Estimates, from a fitted model

# ML-estimated thermal conductivity [W/(m K)]; ML-estimated Vickers hardness H_V [GPa]
ScGa0.4In1.6 | 19, 2.55
Sr2In2Se5 | 0.8, 2.23
CdSiSe3 | 1.1, 2.01
CoHoP | 4.9, 8.1
PO2H | 4.0, 2.16
Sn0.15Ge0.85Se | 0.76, 1.23
In7Sb2P5 | 9, 3.97
K4Zr2Te3O15 | 2.4, 5.8
ErNaF4 | 4.2, 1.88
Br6Hg4Se | 0.33, 0.378
GeO | 6.4, 3.52
Y4Sb3Ag3S12 | 0.9, 2.01
EuKSe2 | 2.0, 1.28
NdSbTe2O | 1.1, 1.85
LaAlSb2 | 3.9, 3.30
CeKS3 | 1.6, 2.20
Al1.2In0.8Se3 | 1.0, 3.04
NbNiPd | 45, 4.11
Sr9CsAs3I3Cl6 | 1.0, 1.65
CaF3K | 4.4, 0.90
CoTi2P5 | 9, 9.3
Pt2Cr3S7 | 4.4, 5.2
ZnYb2Te4 | 1.1, 1.96
CoH8N2F6 | 2.0, 1.43
ZrCl3.85I0.15 [P2/c] | 1.2, 1.03
Na3BAs2 | 2.2, 1.90
SrCS3 | 1.0, 1.39
Pt2Cr2Se7 | 3.1, 2.44
cubic Sn3Mg8Si [Fm-3m, cubic] | 3.7, 3.67
Cd0.1Mn0.9Te | 1.6, 1.25
CoCsTe2 | 1.6, 1.52
Sr4ErB3O10 [Cm] | 1.6, 5.8